Estimated by a model fitted to DFT

We ran estimated r2SCAN+rVV10 on hexagonal ZrNi$_{3}$(0001) on top of β-Co(110) and found that its work of separation is 3.97 J/m².
When CsCl-type PrMg(100) on top of trigonal MgO$_{2}$H$_{2}$(0001) is calculated with estimated r2SCAN+rVV10 (remark: this method failed a lab check: work of separation), the work of separation is 0.72 J/m².